{"compound": "ZnCdCaAs2", "space_group": "P21/m", "method": "ML-r2SCAN+rVV10", "κL (avg., isotopically pure, 300 K, r2SCAN-BTE) [W/(m·K)]": 1.95}
{"compound": "LuSi3SeO9F", "space_group": "C2/m", "system": "at 300 K", "method": "ML-r²SCAN", "isotopically pure lattice thermal conductivity [W/(m·K)]": 2.92}
{"compound": "GaInY2Se2S4", "space_group": "Cmc21", "system": "at 300 K", "method": "ML-r²SCAN", "isotopically pure lattice thermal conductivity [W/(m·K)]": 3.11}
{"compound": "TiLaSbO6", "space_group": "P63/m", "system": "temperature: 300", "method": "ML-r2SCAN+rVV10", "κL (avg., isotopically pure, 300 K, r2SCAN-BTE) [W/(m·K)]": 6.1}
{"compound": "MgInCrO4", "space_group": "P4122", "method": "ML-r²SCAN", "κL (avg., isotopically pure, 300 K, r2SCAN-BTE) [W/(m·K)]": 24.9}
{"compound": "Sr2Ca2SiGe", "space_group": "Cm", "system": "temperature: 300", "method": "ML-r²SCAN", "κL (avg., isotopically pure, 300 K, r2SCAN-BTE) [W/(m·K)]": 1.47}
{"compound": "W2PO5", "space_group": "I41/amd", "system": "at 300 K", "method": "ML-r2SCAN+U", "isotopically pure lattice thermal conductivity [W/(m·K)]": 12.9}
{"compound": "NiP2Te2O10", "space_group": "P-1", "system": "at 300 K", "method": "ML-r2SCAN+U", "isotopically pure lattice thermal conductivity [W/(m·K)]": 3.3}
{"compound": "AlSiAs", "space_group": "R3m", "method": "ML-r2SCAN+rVV10", "κL (avg., isotopically pure, 300 K, r2SCAN-BTE) [W/(m·K)]": 64}
{"compound": "Al2BeGe2As4", "space_group": "P1", "system": "at 300 K", "method": "ML-r2SCAN+rVV10", "isotopically pure lattice thermal conductivity [W/(m·K)]": 34}
{"compound": "ZnSbP", "space_group": "P41212", "method": "ML-r²SCAN", "κL (avg., isotopically pure, 300 K, r2SCAN-BTE) [W/(m·K)]": 6.4}
{"compound": "Fe9(PO4)8", "space_group": "P-1", "system": "at 300 K", "method": "ML-r2SCAN+U", "isotopically pure lattice thermal conductivity [W/(m·K)]": 2.60}
{"compound": "Sc2Ge4O11", "space_group": "P-1", "method": "ML-r2SCAN+rVV10", "κL (avg., isotopically pure, 300 K, r2SCAN-BTE) [W/(m·K)]": 2.99}
{"compound": "AgAcCaTe3", "space_group": "P21/m", "system": "at 300 K", "method": "ML-r2SCAN+rVV10", "isotopically pure lattice thermal conductivity [W/(m·K)]": 1.20}
{"compound": "Sr2Ca(BO3)2", "space_group": "Ima2", "method": "ML-r²SCAN", "κL (avg., isotopically pure, 300 K, r2SCAN-BTE) [W/(m·K)]": 2.22}
{"compound": "Rb2PdCl6", "space_group": "Fm-3m", "method": "ML-r2SCAN+rVV10", "κL (avg., isotopically pure, 300 K, r2SCAN-BTE) [W/(m·K)]": 0.97}
{"compound": "SrBa3Rb2As4", "space_group": "Pmm2", "system": "at 300 K", "method": "ML-r2SCAN+rVV10", "isotopically pure lattice thermal conductivity [W/(m·K)]": 0.78}
{"compound": "Re2Mo10SrPbSe4S12", "space_group": "P-1", "system": "temperature: 300", "method": "ML-r²SCAN", "κL (avg., isotopically pure, 300 K, r2SCAN-BTE) [W/(m·K)]": 0.91}
{"compound": "Zr3Li2BaN2O5", "space_group": "P-1", "system": "at 300 K", "method": "ML-r2SCAN+U", "isotopically pure lattice thermal conductivity [W/(m·K)]": 3.4}
{"compound": "Ca2Sr2BaF10", "space_group": "I4/mmm", "system": "at 300 K", "method": "ML-r²SCAN", "isotopically pure lattice thermal conductivity [W/(m·K)]": 3.6}
{"compound": "GaNb4La9O25", "space_group": "P31m", "system": "at 300 K", "method": "ML-r²SCAN", "isotopically pure lattice thermal conductivity [W/(m·K)]": 1.86}
{"compound": "K2CdGeS4", "space_group": "C2", "method": "ML-r²SCAN", "κL (avg., isotopically pure, 300 K, r2SCAN-BTE) [W/(m·K)]": 0.67}
{"compound": "Ba7CaMg4P4N4", "space_group": "Pm", "system": "at 300 K", "method": "ML-r2SCAN+rVV10", "isotopically pure lattice thermal conductivity [W/(m·K)]": 1.86}
{"compound": "Tb2CaS4", "space_group": "I-42d", "method": "ML-r²SCAN", "κL (avg., isotopically pure, 300 K, r2SCAN-BTE) [W/(m·K)]": 1.66}
{"compound": "Bi3SmCa8B4O24", "space_group": "I4/mcm", "system": "at 300 K", "method": "ML-r²SCAN", "isotopically pure lattice thermal conductivity [W/(m·K)]": 1.76}
{"compound": "RaMoP2O7", "space_group": "P-1", "system": "at 300 K", "method": "ML-r2SCAN+U", "isotopically pure lattice thermal conductivity [W/(m·K)]": 1.69}
{"compound": "Cu6MnSi2O9", "space_group": "P21/c", "system": "temperature: 300", "method": "ML-r²SCAN", "κL (avg., isotopically pure, 300 K, r2SCAN-BTE) [W/(m·K)]": 1.71}
{"compound": "Zr2SrBaO6", "space_group": "I4mm", "system": "at 300 K", "method": "ML-r²SCAN", "isotopically pure lattice thermal conductivity [W/(m·K)]": 2.37}
{"compound": "TiSnB2Se6", "space_group": "R-3", "system": "at 300 K", "method": "ML-r2SCAN+rVV10", "isotopically pure lattice thermal conductivity [W/(m·K)]": 1.77}
{"compound": "half-Heusler NiYSb", "system": "at 300 K", "method": "ML-r²SCAN", "isotopically pure lattice thermal conductivity [W/(m·K)]": 8.9}
{"compound": "GaZnKO3", "space_group": "I-42d", "system": "temperature: 300", "method": "ML-r²SCAN", "κL (avg., isotopically pure, 300 K, r2SCAN-BTE) [W/(m·K)]": 3.3}
{"compound": "ordered BeS0.75Se0.25", "space_group": "I-42m", "system": "temperature: 300", "method": "ML-r2SCAN+rVV10", "κL (avg., isotopically pure, 300 K, r2SCAN-BTE) [W/(m·K)]": 74}